Estimated by a model fitted to DFT

We ran ML-HSE06 on a pair made of As replacing O and N replacing O (As_O–N_O) in monoclinic HfO2 (P2_1/c, #14) and found that its binding energy (positive if they attract) (Fermi level at the conduction band's bottom) is -0.14 eV.